compound, symmetry, functional, birefringence
O4Ru2Sr, "Pmmn, orthorhombic", ML-hybrid DFT (HSE06), 1.006
CdSe4SnSr, "Ama2, orthorhombic", ML-hybrid DFT (HSE06), 0.301